Values estimated by a neural network (not simulated directly)

When P63/mmc C(0001) on R-3m RbPrSe2(0001), fit 2 is calculated with ML-r2SCAN+rVV10 (remark: this method failed a lab check), the work of separation is 0.24 J/m². We ran ML-DFT-r2SCAN on Ca2VN3 (space group Cmc21) and found that its static dielectric constant is 13.5. When monoclinic intermetallic La8CoPt2 (space group C2/m) is calculated with ML-DFT-r2SCAN, the formation energy is -0.45 eV per atom. When the cubic NaCl(100)/tetragonal AgAlSe2(101) interface is calculated with ML-r2SCAN+rVV10 (remark: this method failed a lab check), the work of separation is 0.26 J/m².